# Surrogate-model predictions for materials that may not exist (not first-principles results)

We ran ML-r2SCAN on ZnSi on amorphous Al2O3 (remark: a learned potential made the glass; this method failed a lab check) and found that its effective work function is 4.00 eV. When monoclinic ZrSe₂S (P2₁/m) is calculated with ML-r2SCAN, the total (electronic + ionic) dielectric constant is 13.5. We ran an ML model of the study of a defect (r²SCAN, against HSE06's band edges, with one trapped carrier's self-interaction removed) on the H interstitial in orthorhombic TaZn₂N₃ (Cmc2₁) (remark: further charges may be stable) and found that its defect formation energy E_f (E_F at midgap, most favorable chemical potentials) is 1.01 eV. When AgIn2S3Cl (R-3m) is calculated with ML-r2SCAN, the CBM effective mass is 0.203 m_0. When the triclinic NbTa (101) surface (P1̄) is calculated with ML-RPBE, the E_ads of CO (RPBE) is -2.42 eV. We ran ML-r²SCAN+rVV10 on Mg4ScIn5Se2S11 (Cm) (remark: without LO-TO splitting) and found that its maximum zone-center phonon frequency (no LO-TO splitting) is 375 cm-1. We ran ML-r2SCAN on the cubic Cu₃LiN (311) surface (Pm3̄m) and found that its workfunction is 4.10 eV. We ran ML-r²SCAN on a learned potential's paths on Ga vacancy migration in hexagonal GaAu₂Ca (P6₃/mmc) (path: the easiest) and found that its migration energy ΔE_m is 1.15 eV. When orthorhombic Ti₄SiC₃ (Cmcm) is calculated with ML-r2SCAN, the bulk modulus K is 211 GPa. We ran ML-r2SCAN on Ru2NiPtSc4 (R-3m) and found that its unscreened plasma frequency is 4.45 eV. When R3̄c LaAlO₃(011̄2) deposited on Fd3̄m Ge(110) is calculated with ML-r²SCAN+rVV10 (remark: this method failed a lab check), the separation work is 1.57 J/m2. When orthorhombic manganese(II) metasilicate (Pbcn) is calculated with ML-r²SCAN+U (remark: without LO-TO splitting), the maximum zone-center phonon frequency (no LO-TO splitting) is 1098 cm-1. We ran ML-GW (G0W0 from r²SCAN) on orthorhombic Sc₆In₄Si₁₈Hg₃Se₁₆ (P2₁2₁2₁) and found that its estimated band gap is 1.13 eV. When the I4/m Ga₂Te₅(121)/I4̄2d CuInS₂(110) interface is calculated with ML-r²SCAN+rVV10 with HSE06 band edges, the valence band offset of Ga₂Te₅ with respect to CuInS₂ is -0.05 eV. When LaNiP (P63/mmc) is calculated with ML-r2SCAN, the unscreened plasma frequency is 2.57 eV. When a substitutional Hf impurity at the O site in tetragonal barium tungsten oxide (I4₁/a) is calculated with ML-r²SCAN with HSE06 band edges (remark: further charges may be stable), the (+1/0) level relative to the valence band maximum is 4.18 eV. We ran ML-r²SCAN+rVV10 with HSE06 band edges on the Fm3̄m MgO(100)/P2₁/m TiS₃(001) interface and found that its valence band offset of MgO with respect to TiS₃ is -0.57 eV. When Sm3AlGa2Ni6 (I-4m2) is calculated with ML-r2SCAN, the formation enthalpy is -0.53 eV per atom. When orthorhombic Sc₄ZrN₆ (Cmcm) is calculated with ML-r2SCAN, the bulk modulus K is 202 GPa. We ran ML-r2SCAN on hexagonal Al₃Co₂Gd (P6/mmm) and found that its formation enthalpy is -0.42 eV per atom. We ran ML-r2SCAN on InGaP₂(001) with a VPd₂ overlayer and found that its specific interfacial energy is -0.05 J/m2. When the a-SiO₂/a-HfO₂ interface with P–B oxide interlayer (cation ratio 75:25) is calculated with ML-r2SCAN (remark: a learned potential made the glass; this method failed a lab check; the HfO2 is largely crystalline), the ΔV_th is -0.428 V. We ran ML-PBEsol + SOC on trigonal NiTa₂ (P3̄m1) and found that its resistivity ρ at 300 K is 39.6 uOhm cm. When F4̄3m AlP(110) covered by P6̄m2 MoP(101̄0) is calculated with ML-r²SCAN+rVV10 with HSE06 band edges (remark: this method failed a lab check), the Schottky barrier Φ_n is 0.57 eV. We ran ML-r²SCAN and r²SCAN+rVV10 on monoclinic PuSb₃Se₆ (P2₁/m) and found that its high-frequency dielectric constant is 12.3. We ran ML-r²SCAN+rVV10 with HSE06 band edges on P63mc InN(11-20) on I41/amd Mg2NF(001) and found that its valence band offset of InN with respect to Mg₂NF is 0.34 eV. When trigonal WCr₃BeSc₆C₁₁ (P3̄) is calculated with ML-r2SCAN (remark: without LO-TO splitting), the maximum zone-center phonon frequency (no LO-TO splitting) is 980 cm-1. We ran an ML model of the study of a defect (r²SCAN+rVV10, against HSE06's band edges) on interstitial Cu in Er3O2F5 (Pnma) (remark: further charges may be stable) and found that its defect formation energy E_f (E_F at midgap, most favorable chemical potentials) is 3.50 eV. When the monoclinic LuCa₃Sb₃ (010) surface (Cc) is calculated with ML-r²SCAN+rVV10, the surface energy per unit area is 0.93 J/m2. When the AlGaAs (Al content 87.5%)–Al₀.₂₅Ga₀.₇₅As₀.₈₁₂₅Sb₀.₁₈₇₅ heterointerface on GaAs₀.₉₃₇₅Sb₀.₀₆₂₅(001) is calculated with ML-HSE06 + SOC (remark: this method failed a lab check), the valence band offset of Al₀.₈₇₅Ga₀.₁₂₅As with respect to Al₀.₂₅Ga₀.₇₅As₀.₈₁₂₅Sb₀.₁₈₇₅ is -0.66 eV. We ran ML-r²SCAN+U on monoclinic Fe₃Sr₃Ge₂SbS₁₄ (P2/c) (at 300 K) and found that its k_L (no isotope scattering) is 0.61 W m-1 K-1. When a substitutional Te impurity at the Br site in trigonal Sn₂Rb₆O₃Br₄ (P3̄m1) is calculated with an ML model of the study of a defect (r²SCAN+rVV10, against HSE06's band edges, with one trapped carrier's self-interaction removed) (remark: further charges may be stable), the defect formation energy E_f (E_F at midgap, most favorable chemical potentials) is 0.32 eV.